# Properties predicted by machine learning for real and hypothetical materials (not calculations)

Calculations on Ga1 Mn3 Si2 in P63/mmc with ML-r²SCAN yield a cohesive energy per atom of 3.82 eV per atom.

Calculations on Co4 Cu3 O12 Ra1 in Im-3 with ML-r²SCAN+U yield a DOS at the Fermi level of 0.400 per eV per atom.

Calculations on Ba15Ac4Te14Se3S4 in Cm with ML-HSE06 yield a predicted minimum direct band gap with spin-orbit coupling of 2.16 eV.

Calculations on Ce1 Cs3 F13 Ni1 W1 in Fm-3m with ML-r²SCAN+U yield a magnetic polarization J of 0.061 T.

With ML-r²SCAN+rVV10 shifted to the HSE06 gap, we obtain for lead tetrafluoride (PbF4) in I4/mmm a double refraction for 589 nm light of 0.099.

With ML-r²SCAN+rVV10, we obtain for Al1 Br2 Ga1 H2 I2 in P2/c a Young's modulus of elasticity of 14.7 GPa.

With ML-r²SCAN, we obtain for Ag3 Ca12 Ga17 La2 in R3m a CIE L* of 81.1.

Calculations on La1 Rh1 Sc2 in P4/mmm with ML-r²SCAN yield a bare intraband plasma frequency ħω_p of 4.10 eV.